Estimated by a model fitted to DFT

{"compound": "cubic Ir(100)/tetragonal AlGaAs2(100) [zincblende (110)] interface", "method": "surrogate r2SCAN+rVV10", "remark": "this method failed a lab check: work of separation", "ideal work of separation (W_sep) [J/m^2]": 3.69}
{"compound": "tetragonal YB4(001)/tetragonal Ca2ZnN2(001) interface", "method": "surrogate r2SCAN+rVV10", "remark": "this method failed a lab check: work of separation", "ideal work of separation (W_sep) [J/m^2]": 3.49}
{"compound": "hexagonal Ru(0001)/tetragonal IrO2(101) interface", "method": "surrogate r2SCAN+rVV10", "ideal work of separation (W_sep) [J/m^2]": 3.52}
{"compound": "tetragonal Ti4O5(001)/monoclinic HfO2(11-1) interface", "method": "surrogate r2SCAN+rVV10", "remark": "this method failed a lab check: work of separation", "ideal work of separation (W_sep) [J/m^2]": 1.95}
{"compound": "hexagonal La(0001)/cubic LuPd(100) interface", "method": "surrogate r2SCAN+rVV10", "ideal work of separation (W_sep) [J/m^2]": 2.63}
{"compound": "orthorhombic NiSi(011)/trigonal Li2ZrF6(10-11) interface", "method": "surrogate r2SCAN+rVV10", "remark": "this method failed a lab check: work of separation", "ideal work of separation (W_sep) [J/m^2]": 0.34}
{"compound": "hexagonal Ta3AlC2(0001)/cubic RuAl(110) interface", "method": "surrogate r2SCAN+rVV10", "ideal work of separation (W_sep) [J/m^2]": 5.59}
{"compound": "hexagonal Zn(0001)/tetragonal TmOI(001) interface", "method": "surrogate r2SCAN+rVV10", "remark": "this method failed a lab check: work of separation", "ideal work of separation (W_sep) [J/m^2]": 0.35}
{"compound": "cubic Pb(110)/cubic Ge(110) interface", "method": "surrogate r2SCAN+rVV10", "remark": "this method failed a lab check: work of separation", "ideal work of separation (W_sep) [J/m^2]": 1.31}
{"compound": "rhombohedral B(01-12)/tetragonal AgYTe2(001) interface", "method": "surrogate r2SCAN+rVV10", "ideal work of separation (W_sep) [J/m^2]": 1.7}
{"compound": "tetragonal FeNi(001)/cubic YbHg(100) interface", "method": "surrogate r2SCAN+rVV10", "ideal work of separation (W_sep) [J/m^2]": 2.58}
{"compound": "cubic HoHg(110)/cubic NbN(100) interface", "method": "surrogate r2SCAN+rVV10", "ideal work of separation (W_sep) [J/m^2]": 2.26}
{"compound": "P63/mmc Nb2AlC(0001) on Fm-3m PbS(111)", "method": "surrogate r2SCAN+rVV10", "remark": "this method failed a lab check: work of separation", "ideal work of separation (W_sep) [J/m^2]": 2.44}
{"compound": "Pnma MoGe2(100) on Im-3m Li(110)", "method": "surrogate r2SCAN+rVV10", "ideal work of separation (W_sep) [J/m^2]": 2.08}
{"compound": "tetragonal TiH2(112)/cubic Co2FeAl(100) interface", "method": "surrogate r2SCAN+rVV10", "ideal work of separation (W_sep) [J/m^2]": 3.38}
{"compound": "cubic V3Ge(110)/tetragonal BaAu2O4(112) interface", "method": "surrogate r2SCAN+rVV10", "remark": "this method failed a lab check: work of separation", "ideal work of separation (W_sep) [J/m^2]": 6.15}
{"compound": "tetragonal Hf3Si2(100)/orthorhombic PdSi(011) interface", "method": "surrogate r2SCAN+rVV10", "ideal work of separation (W_sep) [J/m^2]": 3.46}
{"compound": "cubic LiZn(111)/cubic Ar(100) interface", "method": "surrogate r2SCAN+rVV10", "remark": "this method failed a lab check: work of separation", "ideal work of separation (W_sep) [J/m^2]": 0.11}
{"compound": "cubic V(100)/orthorhombic CoB(001) interface", "method": "surrogate r2SCAN+rVV10", "ideal work of separation (W_sep) [J/m^2]": 5.38}
{"compound": "Cmcm ZrSi2(021) on F-43m BN(110)", "method": "surrogate r2SCAN+rVV10", "remark": "this method failed a lab check: work of separation", "ideal work of separation (W_sep) [J/m^2]": 1.13}
{"compound": "PbF2(110) (fluorite type) with a Cd(0001) overlayer", "method": "surrogate r2SCAN+rVV10", "remark": "this method failed a lab check: a work of adhesion's change between two substrates", "separation work [J/m^2]": 0.36}
{"compound": "P63mc CdSe(11-20) on I4/mmm Ba4As2O(001)", "method": "surrogate r2SCAN+rVV10", "ideal work of separation (W_sep) [J/m^2]": 0.93}
{"compound": "P63/mmc Tl(10-11) on P-62m Pd2Si(10-10)", "method": "surrogate r2SCAN+rVV10", "ideal work of separation (W_sep) [J/m^2]": 1.87}
{"compound": "Im-3m Li(110) on Pm-3m RuAl(111)", "method": "surrogate r2SCAN+rVV10", "ideal work of separation (W_sep) [J/m^2]": 2.89}